Estimates for ideal, clean interfaces

Compound & Method & Remark & Work of separation [J/m²] \\
\hline
Fm-3m LaBi(100) on P213 RhSi(111) & ML-predicted r²SCAN+rVV10 & - & 2.12 \\
Ta5Si3(211) (I4/mcm)/Ba2ZrS4(001) (I4/mmm) & ML-predicted r²SCAN+rVV10 & this method failed a lab check: work of separation & 1.34 \\
YSi2(11-20) (P6/mmm)/HoRh(111) (Pm-3m) & ML-predicted r²SCAN+rVV10 & - & 3.21 \\
HfO2(110) (Fm-3m)/LiNbO2(0001) (P63/mmc) & ML-predicted r²SCAN+rVV10 & - & 1.73 \\
Pm-3m YZn(100) on Pnma TiSi(210) & ML-predicted r²SCAN+rVV10 & - & 2.58 \\
Au(110) (Fm-3m)/Ru2B3(10-10) (P63/mmc) & ML-predicted r²SCAN+rVV10 & - & 2.98 \\
LaH2(111) (Fm-3m)/Nb3Se4(10-10) (P63/m) & ML-predicted r²SCAN+rVV10 & - & 1.45 \\
P63/mmc CuS(0001) on Fm-3m Pt(110) & ML-predicted r²SCAN+rVV10 & - & 2.45 \\
InTe(111) (Fm-3m)/V3Ge(111) (Pm-3n) & ML-predicted r²SCAN+rVV10 & - & 2.58 \\
R-3 CaSnO3(0001) on Pnma SrCaSi(001) & ML-predicted r²SCAN+rVV10 & - & 1.09 \\
RuO2(110) (P42/mnm)/NiSi(011) (Pnma) & ML-predicted r²SCAN+rVV10 & - & 2.51 \\
LaCuO3(01-12) (R-3c)/NaN3(01-12) (R-3m) & ML-predicted r²SCAN+rVV10 & this method failed a lab check: work of separation & 0.66 \\
CoSi(110) (P213)/NdRhO3(100) (Pnma) & ML-predicted r²SCAN+rVV10 & this method failed a lab check: work of separation & 2.82 \\
TaB(001) (Cmcm)/Y3Ge4(001) (Cmcm) & ML-predicted r²SCAN+rVV10 & - & 2.77 \\
Fm-3m Pb(111) on P63/mmc Ru(10-11) & ML-predicted r²SCAN+rVV10 & - & 2.81 \\
TaC(100) (Fm-3m)/La(0001) (P63/mmc) & ML-predicted r²SCAN+rVV10 & - & 2.48 \\